Formula  Space group  Functional  Result
Gd$_{8}$LuNi$_{3}$Pd$_{4}$O$_{2}$  Cmmm  ML-r²SCAN  minimum unscreened ħω_p over polarizations 2.20 eV
CsAgCuI$_{4}$  P2$_{1}$/m  ML-r2SCAN+rVV10  total magnetic moment per atom 0.000 μ_B/atom
RaAg2O4  I41/a  ML-r²SCAN  electron Fröhlich coupling constant 2.67
Zn$_{2}$Ni$_{3}$Sn$_{2}$Pt  I4/mmm  ML-r²SCAN  reflectivity at the dip 42.3 %